Estimated by a model fitted to DFT

monoclinic HfO2 [P2_1/c], substitutional Se on the O site neighboring an interstitial F atom by surrogate HSE06 → pairing energy for Se_O^{••••} + F_i^{•} -> (Se_O–F_i)^{•••••} (isolated defects minus complex) 2.52 eV
ZnO, Zn-on-O antisite defect neighboring interstitial Zn by surrogate HSE06 → pairing energy for Zn_O^{••} + Zn_i^{••} -> (Zn_O–Zn_i)^{••••} (isolated defects minus complex) -1 eV
θ-Al2O3, substitutional Zn on the Al site neighboring an interstitial H atom by estimated HSE06 → pairing energy for neutral defects (isolated defects minus complex) 5.42 eV
beta-Ga2O3 [C2/m], Y on Ga's site next to interstitial Cr by ML-estimated HSE06 → pairing energy for Y_Ga^{×} + Cr_i^{••} -> (Y_Ga–Cr_i)^{••} (isolated defects minus complex) 0.07 eV
quartz (SiO2) [P3_221], substitutional Nb on the Si site neighboring substitutional Y on the Si site by ML-HSE06 → pairing energy for Nb_Si′ + Y_Si′ -> (Nb_Si–Y_Si)′′ (isolated defects minus complex) -0.36 eV
baddeleyite (ZrO2), substitutional In on the Zr site neighboring substitutional Mg on the Zr site by surrogate HSE06 (remark: shallow levels aren't counted) → (-/3-) charge transition level above the VBM 1.73 eV
4H-SiC, substitutional Ga on the C site neighboring substitutional vanadium on the Si site by ML-predicted HSE06 → pairing energy for Ga_C^{×} + vanadium_Si^{×} -> (Ga_C–vanadium_Si)^{×} (isolated defects minus complex) 1.52 eV
Si, Ge at a substitutional site neighboring an interstitial Be atom by surrogate HSE06 (remark: shallow levels aren't counted) → (2+/0) charge transition level above the VBM 0.49 eV